Machine-learning estimates, not calculations

crystal; method; remark; ideal work of separation [J/m^2]
orthorhombic Sr₃Sn₂O₇(100) grown on orthorhombic Mg₂SiO₄(101); ML-estimated r2SCAN+rVV10; -; 1.84
orthorhombic Co₂Si(100) grown on tetragonal Cu₂CdSiTe₄(110); ML-estimated r2SCAN+rVV10; this method failed a lab check: work of separation; 1.97
cubic SrCl₂(110) grown on cubic Ca₃PN(110); ML-estimated r2SCAN+rVV10; -; 0.77
orthorhombic FeAs₂(010) grown on cubic Rb₂S(110); ML-estimated r2SCAN+rVV10; -; 0.41
interface between Ga(010) and MoO₂(010) (tugarinovite structure); ML-estimated r2SCAN+rVV10; this method has passed no lab check, and failed one on pairs that react; 1.36
orthorhombic HfGe₂(010) grown on cubic ZnCr₂O₄(100); ML-estimated r2SCAN+rVV10; this method failed a lab check: work of separation; 2.82
cubic Ca(110) grown on hexagonal ThNi₂(0001); ML-estimated r2SCAN+rVV10; -; 2.82
cubic PbTe(110) grown on cubic Th₃Sb₄(110); ML-estimated r2SCAN+rVV10; -; 0.94
cubic YAg(110) grown on orthorhombic NiB(110); ML-estimated r2SCAN+rVV10; -; 3.46
cubic LaZn(110) grown on tetragonal TbPO₄(110); ML-estimated r2SCAN+rVV10; this method failed a lab check: work of separation; 1.29
cubic Cu(110) grown on rhombohedral NaScO₂(101̄4); ML-estimated r2SCAN+rVV10; this method failed a lab check: work of separation; 0.81
tetragonal PbF₄(001) grown on orthorhombic CaSO₄(010); ML-estimated r2SCAN+rVV10; -; 0.27
Pm-3m Ba3SnO(100) on Cmcm Pd3Te2(010); ML-estimated r2SCAN+rVV10; -; 1.77
cubic ScB₁₂(110) grown on rhombohedral Ca₂PI(101̄4); ML-estimated r2SCAN+rVV10; this method failed a lab check: work of separation; 1.63
hexagonal WN(0001) grown on cubic CsF(110); ML-estimated r2SCAN+rVV10; this method failed a lab check: work of separation; 0.81
Fddd RuAl2(001) on Pnma BaCu2S2(001); ML-estimated r2SCAN+rVV10; -; 2.24